Machine-learning estimates, not calculations

surrogate HSE06 gives Ta_Hf–Si_Hf in HfO4Si (I4_1/amd, tetragonal) (remark: shallow levels aren't counted) a (1+/0) donor level above the valence band of 4.75 eV.
ML-HSE06 predicts that B_La–Al_La in hexagonal La2O3 (P-3m1, trigonal) (remark: shallow levels aren't counted) has a (0/2-) transition level above the valence band of 4.63 eV.